{"formula": "Cd2In2SiBr2Cl3O4", "sg": "Pc", "case": "at 300 K", "xc": "ML-DFT (r2SCAN)", "percentage contribution of tunneling to thermal conductivity": 23.6}
{"formula": "Cr2NbSi6", "sg": "C222", "xc": "ML-DFT (r2SCAN)", "reflectance at 633 nm [%]": 52.3}